Machine-learning estimates, not calculations

{"formula": "m-HfO2", "case": "1NN complex of the Si_Hf substitutional defect with interstitial Li", "xc": "ML-estimated HSE06", "remark": "shallow levels aren't counted", "transition level below conduction band (+1/0) [eV]": 1.17}